# Output of a DFT surrogate (not calculations)

At the ML-r²SCAN level, ScO2 (C2/m) shows an electronic permittivity by r2SCAN of 4.41.
At the ML-r²SCAN level, lead yttrium fluoride (PbY2F8) (C2/m) shows an electronic permittivity of 2.74.